Formula  Symmetry  Theory  Spin-splitting coefficient α_VB [eV Å]
Cd2GeTe4  I-4  ML-r2SCAN+SOC  0.1562